Every entry in this file is a machine-learned estimate of what the listed functional would return, not a calculated or measured result. Some random noise has been added.

[surrogate r2SCAN] The dopant segregation energy for an interstitial Ta atom located at the Si(111)/YB2 boundary (remark: an idealized interface) is -1.09 eV.
Here the binding energy of the added interstitial for the B_i defect attached to a vacancy whose nearest neighbours include three In in Ge (remark: all defects neutral) is given by surrogate HSE06 as about 4.0 eV.
The surrogate r2SCAN dopant segregation energy (best interface site relative to the semiconductor interior, negative if the interface is preferred) for La2Ni3 (relaxed from COD 1540869) on Si(110) with Zr at an interstitial site at the interface (remark: an idealized interface) is -2.1 eV.
What does surrogate r2SCAN give for the segregation energy (negative when the best interface site is more stable than a site inside the semiconductor) of an interface between TaRh3 (relaxed from COD 1537859) and Si(001) containing substitutional In (remark: an idealized interface)? -1.85 eV.
Surrogate HSE06 | the Ba-on-Ca substitution adjacent to Bi at a site normally held by F in CaF2 (Fm-3m) | pair dissociation energy (energy needed to split the neutral pair into isolated neutral defects) | about 0.66 eV
For the pair binding energy (energy of the isolated neutral defects minus that of the neutral pair) for La substituting for Al next to As occupying one Al site in α-Al2O3, the surrogate HSE06 value is 1.0 eV.
The surrogate r2SCAN+rVV10 data give the interfacial work of separation for an interface holding Cr at an areal density of 6.7 nm^-2 between CoAl(110) and WSi-ended W5Si3-type W5Si3(110) (remark: this method has passed no lab check, and failed one on pairs that react) as 4.19 J/m².
Question: For an interface between Ir and Si(111) containing an interstitial Ta atom (remark: an idealized interface), what is the solute segregation energy (energy with the dopant at its preferred interface site less that with it in the semiconductor) in surrogate r2SCAN? Answer: about -2.2 eV.
For a system consisting of the P-on-Ge substitution in the interfacial region of Cr3Ge/Ge(111) (remark: an idealized interface), the surrogate r2SCAN segregation energy per dopant atom is -2.4 eV.
Here the energy of segregation (dopant at the optimal interface site minus dopant in the semiconductor) for Sb at a site normally held by Si sitting between the Rh film and the Si(001) surface (remark: an idealized interface) is given by surrogate r2SCAN as -0.8 eV.
The work of separation for Ir(001)/rock salt-type NaF(001) with 9.6 atoms/nm² of P between film and substrate (remark: not checked against measurements), according to surrogate r2SCAN, is about 0.05 J/m².
For the relaxed separation work for Ag(001) deposited over a sheet density of 4.3e14 N atoms per cm² on molybdenum disilicide-type WSi2(001) (remark: this method has passed no lab check, and failed one on pairs that react), the surrogate r2SCAN+rVV10 value is 2.0 J/m².
